Read every value below as a machine-learned estimate of what the stated method would give, not as a calculation or measurement. Some random noise has been added.

Note on the Ti (hcp)/Ge(001) heterointerface hosting an interstitial Cl atom (remark: an idealized interface): interface segregation energy (referenced to the dopant inside the semiconductor, negative if the best interface site attracts it) with ML-r2SCAN is about -3.8 eV.
The predicted pairing energy (isolated neutral defects minus neutral pair, positive if bound) for a complex of an interstitial O atom and S occupying one Si site at nearest-neighbour separation in silicon, using ML-HSE06, is about 0.6 eV.
ML-HSE06 binding energy (separated minus paired, all defects neutral) for Fe on the Si sublattice with an interstitial S atom as its nearest neighbour in SiGe, ordered as zinc blende (the real alloy is random): 1.2 eV.
Entry for interstitial W paired with Se occupying one O site at nearest-neighbour distance in Al2O3 (R-3c): ML-HSE06 neutral binding energy (referenced to the two isolated neutral defects, positive if pairing is favoured) = 0.0 eV.
Question: For the complex formed when interstitial Au joins a vacancy decorated with one Al on adjacent substitutional sites in Si, what is the trap binding energy (last interstitial only, all species neutral, positive if trapped) in ML-HSE06? Answer: 4.9 eV.
Our ML-HSE06 estimate of the interstitial-to-cluster binding energy for the defect in Ge made by adding a single vanadium interstitial to a vacancy with three In on neighbouring lattice sites (remark: all defects neutral) is 2.28 eV.
The entry for the nearest-neighbour pair of Sb occupying one Si site and one Ta atom in an interstitial position in SiGe, ordered as zinc blende (the real alloy is random) records the ML-HSE06 pair binding energy (energy of the isolated neutral defects minus that of the neutral pair) as 0.24 eV.
Within ML-HSE06, the cluster binding energy (isolated neutral vacancy and dopants minus the neutral cluster) for a vacancy whose nearest neighbours include one Sb and two Mg in Ge (Fd-3m) comes to 4.34 eV.
For Ni at an interstitial site at the junction of BaGe and Si(111) (remark: an idealized interface), we find the ML-r2SCAN bulk-to-interface segregation energy to be -0.84 eV.
If ML-HSE06 is used for the nearest-neighbour pair of the Si-on-O substitution and the B_Ti substitutional defect in rutile TiO2, the resulting neutral binding energy (referenced to the two isolated neutral defects, positive if pairing is favoured) is 2.1 eV.
In the ML-HSE06 description of substitutional Be on the Ga site as a nearest neighbour of interstitial H in β-Ga2O3, the neutral-pair binding energy is 4.02 eV.
Question: For an overlayer of Ag(111) on YF3(001) (β-YF3 structure) with C impurities at 8.0e14 cm⁻² at the buried interface (remark: this method failed a lab check: a work of adhesion's change between two substrates), what is the impurity-modified work of separation in ML-r2SCAN+rVV10? Answer: about 0.3 J/m2.
Going by ML-r2SCAN, the interfacial dopant segregation energy for the P-on-Ge substitution located at the Ge(001)/amorphous Ga2O3 boundary (remark: an idealized interface; a learned potential made the glass) should be -1.1 eV.
The defect binding energy (pair and separate parts all uncharged, positive means bound) obtained with ML-HSE06 for a single Pt interstitial and S substituting for N side by side in wurtzite GaN is about 1.0 eV.
Applied to substitutional Ge on the B site and one Se atom in place of a host As atom side by side in BAs, ML-HSE06 gives the complex binding energy (sum of the two neutral formation energies minus that of the neutral pair) as about 0.19 eV.
Note that the ML-r2SCAN+rVV10 work of separation (relaxed separated slabs minus the joined interface, per unit area, with the impurity on its preferred side) for a layer of Ag(111) on a substrate of Ta-ended ε-TaN-type TaN(0001) with 5.4e14 O atoms per square centimetre sandwiched between them (remark: this method has passed no lab check, and failed one on pairs that react) is about 1.4 J/m2.
Q: What is the ML-HSE06 binding energy (energy released when two neutral defects form a neutral pair) for monoclinic HfO2 containing an extra Cr atom between lattice sites and Y occupying one Hf site as nearest neighbours? A: 5.5 eV.
